Machine-learning estimates, not calculations

Calculations on cubic Ir3Ge7 (100) deposited on orthorhombic OsP2 (101) with surrogate r²SCAN+rVV10 (remark: this method failed a lab check: work of separation) yield a separation work of 2.6 J m⁻².
Calculations on Cmc21 WP2(111) on F-43m BeS(110) with surrogate r²SCAN+rVV10 (remark: this method failed a lab check: work of separation) yield a separation work of 0.7 J m⁻².
With surrogate r²SCAN+rVV10, we obtain for Fm-3m Ag(110) on I-42d CuGaSe2(101) (remark: this method failed a lab check: work of separation) a separation work of 1.1 J m⁻².
Calculations on hexagonal Mg (0001) deposited on 4H SiC (0001)B with surrogate r²SCAN+rVV10 (remark: this method failed a lab check: work of separation) yield a separation work of 3 J m⁻².
Calculations on orthorhombic Pd3Te2 (110) deposited on antifluorite Ir2P (111) with surrogate r²SCAN+rVV10 yield a separation work of 2.6 J m⁻².
With surrogate r²SCAN+rVV10, we obtain for cubic Fe3O4 (111) deposited on hexagonal Si3N4 (10-10) (remark: this method failed a lab check: work of separation) a separation work of 2.9 J m⁻².
With surrogate r²SCAN+rVV10, we obtain for Fm-3m TiN(100) on Pnma Cr3C2(001) a separation work of 2.8 J m⁻².
Calculations on face-centered cubic Rh (111) deposited on monoclinic Ta2Te3 (20-1) with surrogate r²SCAN+rVV10 yield a separation work of 1.5 J m⁻².